Surrogate-model predictions

Fm-3m lead sulfide (100)/P42/mnm zinc fluoride (100) by ML-predicted r2SCAN+rVV10 → work of separation W_sep 0.41 J m-2
Fddd titanium disilicide (010)/P42/mnm magnesium fluoride (101) by ML-predicted r2SCAN+rVV10 (remark: this method failed a lab check: work of separation) → work of separation W_sep 0.47 J m-2
Fm-3m erbium antimonide (100)/Pmn21 tungsten ditelluride (001) by ML-predicted r2SCAN+rVV10 → work of separation W_sep 0.4 J m-2
Fd-3m YPt2(110)/Fm-3m xenon(111) by ML-predicted r2SCAN+rVV10 (remark: this method failed a lab check: work of separation) → work of separation W_sep 0.29 J m-2
Fm-3m hafnium carbide (100)/I4/mmm Na4OI2(001) by ML-predicted r2SCAN+rVV10 (remark: this method failed a lab check: work of separation) → work of separation W_sep 0.37 J m-2
Imm2 Cu2SnTe3(121)/Pm-3m TiRe(110) by ML-predicted r2SCAN+rVV10 → work of separation W_sep 2.75 J m-2
Fm-3m praseodymium dihydride (111)/P63/mmc Ta2AlC(0001) by ML-predicted r2SCAN+rVV10 → work of separation W_sep 2.64 J m-2
C2/m tantalum diantimonide (10-1)/Pnma lead chloride (100) by ML-predicted r2SCAN+rVV10 (remark: this method failed a lab check: work of separation) → work of separation W_sep 0.28 J m-2
Cmcm yttrium monosilicide (010)/Pnma molybdenum trioxide (100) by ML-predicted r2SCAN+rVV10 (remark: this method failed a lab check: work of separation) → work of separation W_sep 3.09 J m-2
Fddd TiGe2(111) on Fm-3m CoO(100) by ML-predicted r2SCAN+rVV10 (remark: this method failed a lab check: work of separation) → work of separation W_sep 1.06 J m-2
P63/mmc SrCuAs(10-10) on Im-3 IrAs3(100) by ML-predicted r2SCAN+rVV10 → work of separation W_sep 1.29 J m-2
Pm-3m scandium trialuminide (110)/Pnma lanthanum indate (001) by ML-predicted r2SCAN+rVV10 (remark: this method failed a lab check: work of separation) → work of separation W_sep 3.03 J m-2